Estimates for ideal, clean interfaces

P4/mbm Hf3Ge2(110) on Pm-3m BaSnO3(110) by estimated r2SCAN+rVV10 (remark: this method failed a lab check: work of separation) => work of separation 3.5 J/m²
tetragonal ZnSnAs2(110) on cubic Rb2TeCl6(110) by estimated r2SCAN+rVV10 => work of separation 0.48 J/m²
Fm-3m TaN(100) on Pm-3m ZrRu(110) by estimated r2SCAN+rVV10 => work of separation 3.57 J/m²
P-3m1 SrMg2Sb2(0001) on P-3m1 Ac2O3(0001) by estimated r2SCAN+rVV10 => work of separation 0.95 J/m²
tetragonal TaO2(100) on rhombohedral Bi(01-12) by estimated r2SCAN+rVV10 => work of separation 0.37 J/m²
R-3m CsICl2(01-12) on R-3m SrCN2(01-12) by estimated r2SCAN+rVV10 => work of separation 0.34 J/m²
cubic YMg(100) on hexagonal WS2(0001) by estimated r2SCAN+rVV10 (remark: this method failed a lab check: work of separation) => work of separation 1.52 J/m²
Ce(111) on Ti-ended Ti5Si3(0001) (Mn5Si3 structure) by estimated r2SCAN+rVV10 (remark: this method has passed no lab check, and failed one on pairs that react) => work of separation 2.65 J/m²
orthorhombic Cu3AsS4(010) on orthorhombic ZnCl2(100) by estimated r2SCAN+rVV10 => work of separation 0.64 J/m²
cubic Na2S(111) on cubic ZnS(100) by estimated r2SCAN+rVV10 => work of separation 0.73 J/m²
ζ-Fe2N-type W2C(010) on hexagonal ZnO(10-10) by estimated r2SCAN+rVV10 (remark: this method failed a lab check: work of separation) => work of separation 2.65 J/m²
Pm-3m TiRu(100) on R-3m RbErO2(10-14) by estimated r2SCAN+rVV10 (remark: this method failed a lab check: work of separation) => work of separation 1.65 J/m²
I41/amd Sn(100) on I4/mcm Mo2B(211) by estimated r2SCAN+rVV10 => work of separation 2.57 J/m²
orthorhombic Na2PtO2(011) on orthorhombic GeSe(100) by estimated r2SCAN+rVV10 => work of separation 0.52 J/m²
I41/amd Sn(110) on R-3m RbLuS2(10-14) by estimated r2SCAN+rVV10 (remark: this method failed a lab check: work of separation) => work of separation 0.46 J/m²
Cmcm ZrSi2(001) on Fm-3m Cs2PbCl6(100) by estimated r2SCAN+rVV10 (remark: this method failed a lab check: work of separation) => work of separation 0.46 J/m²
sulvanite-type Cu3TaTe4(100) on tetragonal Ba2ZnN2(001) by estimated r2SCAN+rVV10 => work of separation 1.1 J/m²
hexagonal NbB2(10-11) on monoclinic Te2O5(10-1) by estimated r2SCAN+rVV10 (remark: this method failed a lab check: work of separation) => work of separation 2.98 J/m²
Fm-3m BaF2(110) on P3121 Te(10-10) by estimated r2SCAN+rVV10 => work of separation 0.35 J/m²
tetragonal Zr2Si(001) on B1 NdTe(100) by estimated r2SCAN+rVV10 => work of separation 2.02 J/m²
I4/m Ti5Te4(110) on R-3m NaHoS2(10-14) by estimated r2SCAN+rVV10 (remark: this method failed a lab check: work of separation) => work of separation 0.49 J/m²
hexagonal NbAu2(10-10) on rhombohedral RbSmO2(0001) by estimated r2SCAN+rVV10 (remark: this method failed a lab check: work of separation) => work of separation 0.71 J/m²
tetragonal SnO2(100) on cubic Ba2MgWO6(110) by estimated r2SCAN+rVV10 => work of separation 1.45 J/m²
tetragonal CdZnTe2(112) [zincblende (110)] on orthorhombic GeS(001) by estimated r2SCAN+rVV10 => work of separation 0.24 J/m²